These calculated values have been blurred a little, so none is exact

Crystal, Space group, Case, Method, Result
Si, -, Va_{Si}–B_{Si} center, approximate DFT-HSE06, "complex binding energy (neutral defects, energy cost of separating the pair) 0.57 eV"
4H-SiC, "P63mc, no. 186", F_{i}–S_{C} center, approximate DFT-HSE06, "complex binding energy ((S_{C}-F_{i})[1+] formed from S_{C}[2+] + F_{i}[1−], energy cost of separating the pair) 1.33 eV"